Estimates from a network trained on simulations (not calculations):

## MgRu in P21, (101) surface
ML-r²SCAN results
surface formation energy: 1.4 J/m²

## Ca2PtO4 (calcium platinum oxide) in Cmmm, #65
ML-r²SCAN results
effective mass (holes): 1.8 m0

## Ca2AgMg2Sb3 in P63/mmc
ML-GW (G0W0@r2SCAN) results
estimated bandgap energy: 1.0 eV

## GaO2H(100) [Pnma]/GaGeTe(0001) [R-3m] heterointerface
ML-r2SCAN+rVV10 with HSE06 band edges results
hole barrier from GaO2H into GaGeTe: -4.0 eV

## NdMg4Sc2BiO12(110) slab in P2, #3
ML-r²SCAN results
surface formation energy: 1.2 J/m²

## Y24AgAl7O48 (yttrium silver aluminum oxide) in Cm, #8
ML-r²SCAN results
modulus of elasticity in shear: 65 GPa

## K2Sc2TeS6 in C2/m, #12
ML-r²SCAN results
ε∞ (r2SCAN): 6.1

## Ba2Ti4Ru4O19 (barium titanium ruthenium oxide) in Cmmm, #65, V_O^{0}, O-rich growth conditions
ML-r²SCAN results
E_f: 2.6 eV

## NH4Ni(HCO2)3 in P6_3, #173
ML-r2SCAN+rVV10 results
effective mass (holes): 8 m0

## amorphous In0.5Mg0.26Nb0.24O1.61
ML-r2SCAN+rVV10 results
remark: a learned potential made the glass
ρ: 5.6 g cm⁻³

## Cs2CaCeS4 (cesium calcium cerium sulfide) in P2/m, #10
ML-HSE06 results
estimated bandgap energy: 2.2 eV

## Tm3AlO6 (thulium aluminum oxide) in R-3, #148, H_i
an ML model of the study of a defect (r2SCAN, against HSE06's band edges) results
remark: further charges may be stable
defect formation enthalpy at mid-gap EF under the growth conditions most favourable to the defect: 1.4 eV

## Sr3SiO5(110) [P4/ncc] with a RbTbSe2(10-14) [R-3m] overlayer
ML-r2SCAN+rVV10 results
remark: this method failed a lab check
work of separation: 0.9 J/m²

## K4RuF6 in R-3c
ML-r²SCAN results
remark: without LO-TO splitting
highest phonon wavenumber at q = 0 (without LO–TO splitting): 437 cm-1

## amorphous gallium silicon oxynitride (Si/(Ga+Si) = 0.39, N/(N+O) = 0.18)
ML-r2SCAN+rVV10 results
remark: a learned potential made the glass
elastic modulus: 105 GPa

## Fm-3m CsF(110) on P4mm PbTiO3(100)
ML-r2SCAN+rVV10 with HSE06 band edges results
hole barrier from CsF into PbTiO3: -2.6 eV

## AgZnInSe3 (silver zinc indium selenide) in Cm, #8, (010)-oriented surface
ML-r2SCAN+rVV10 results
ionization potential (IP): 5.8 eV

## CaBeO2 (calcium beryllium oxide) in P3_121, #152, V_O^{0}, O-rich growth conditions
ML-r²SCAN results
E_f: 7.2 eV

## Ba6MgIn2 intermetallic in C2/m, #12, (10-1)-oriented surface
ML-r²SCAN results
WF: 2.3 eV

## HfNb2C2 (hafnium niobium carbide) in Immm, #71, (001)-oriented surface
ML-r²SCAN results
WF: 2.6 eV

## GeSe2 (germanium diselenide) in I-42d, #122, Fe_Ge
ML-r2SCAN+rVV10 with HSE06 band edges results
remark: further charges may be stable
acceptor level (0/1−) above Ev: 0.8 eV

## AgGaO2 in Pna21
ML-r²SCAN results
static dielectric constant ε0: 11

## Mn3Cr9NiGePd2(011) slab in Pmmm, #47
ML-BEEF-vdW, on RPBE's structures results
ΔE_OOH* (BEEF-vdW): 2.4 eV

## InxGa1−xSb (x = 0.1875)/In0.125Al0.875As0.8125Sb0.1875 heterojunction, strained to AlAs0.25Sb0.75 (001)
ML-HSE06 + spin-orbit coupling results
remark: this method failed a lab check
hole barrier from In0.1875Ga0.8125Sb into In0.125Al0.875As0.8125Sb0.1875: 0.9 eV

## (Be,Sn)Ox-inserted amorphous SiO2/HfO2 (inserted cations: 50% Be, 50% Sn)
ML-r²SCAN results
remark: a learned potential made the glass; this method failed a lab check; the HfO2 is largely crystalline
shift in threshold voltage: 0.02 V

## (La,Zr)Ox-inserted amorphous SiO2/HfO2 (inserted cations: 50% La, 50% Zr)
ML-r²SCAN results
remark: a learned potential made the glass; this method failed a lab check; the HfO2 is largely crystalline
shift in threshold voltage: -0.40 V

## Cs6Be9AlSe12S(010) slab in P-1, #2
ML-r²SCAN results
surface formation energy: 0.2 J/m²

## LaxBi1−xScO3 (x = 0.5)/KTaO3 heterojunction, strained to KTa0.75Nb0.25O3 (001)
an ML model of a dielectric-dependent hybrid + spin-orbit coupling results
remark: this method failed a lab check
electron barrier from La0.5Bi0.5ScO3 into KTaO3: -1.0 eV

## MgAl2SiN4 in Pmn2_1, #31
ML-r²SCAN results
estimated bandgap energy: 4.9 eV

## largely disordered SiRe on amorphous Al2O3 with 4.5 O/nm² between them
ML-r²SCAN results
remark: a learned potential made the glass; this method failed a lab check
Φm,eff: 4.6 eV

## Hf4InC2 (hafnium indium carbide) in Cmcm, #63
ML-r²SCAN results
E_form: -0.7 eV/atom

## hexagonal barium iodide
ML-HSE06 results
ε∞: 4.2